# Learned estimates of DFT results for materials that may not exist

Compound	Theory	Remark	Schottky barrier to the conduction band [eV]
Al (100)/InSb (100) stack	ML-r²SCAN+rVV10 with HSE06 band edges	this method failed a lab check	-0.01
Fm-3m La(111) on P3121 GaPO4(0001)	ML-r²SCAN+rVV10 with HSE06 band edges	this method failed a lab check	1.24
NiB (010)/Na2Te (110) stack	ML-r²SCAN+rVV10 with HSE06 band edges	this method failed a lab check	0.98
cubic TaN (100)/NdScO3 (100) stack	ML-r²SCAN+rVV10 with HSE06 band edges	this method failed a lab check; 4f levels left out	1.71
Nb (110)/Cu2SiSe3 (010) stack, fit 2	ML-r²SCAN+rVV10 with HSE06 band edges	this method failed a lab check	0.45
Pm-3n Nb3Pt(111) on P-3m1 Ge2Sb2Te5(0001)	ML-r²SCAN+rVV10 with HSE06 band edges	this method failed a lab check	0.16
I4/mmm In(110) on I4/m CsAgO(110)	ML-r²SCAN+rVV10 with HSE06 band edges	this method failed a lab check	0.54
MnSb (10-10)/ScF3 (100) stack, fit 2	ML-r²SCAN+rVV10 with HSE06 band edges	this method failed a lab check	2.08
TiIr3 (110)/GaAs (110) stack	ML-r²SCAN+rVV10 with HSE06 band edges	this method failed a lab check	0.71
Cu (100)/Cu2HgGeS4 (001) stack	ML-r²SCAN+rVV10 with HSE06 band edges	this method failed a lab check	0.19
Cr3C (010)/SrIn2P2 (0001) stack	ML-r²SCAN+rVV10 with HSE06 band edges	this method failed a lab check	0.84
Au (111)/Zn3P2 (101) stack	ML-r²SCAN+rVV10 with HSE06 band edges	this method failed a lab check	0.82
Ag (110)/Ga2AsP (100) [zincblende (110)] stack, fit 2	ML-r²SCAN+rVV10 with HSE06 band edges	this method failed a lab check	1.19
TiW (110) [bcc (110)]/hexagonal CdSe (10-10) stack, fit 3	ML-r²SCAN+rVV10 with HSE06 band edges	this method failed a lab check	-0.16
Nb3Te4 (10-10)/La2OTe2 (001) (P4/nmm) stack	ML-r²SCAN+rVV10 with HSE06 band edges	this method failed a lab check	-0.05
Pb (111)/tetragonal GeO2 (101) stack	ML-r²SCAN+rVV10 with HSE06 band edges	this method failed a lab check	0.42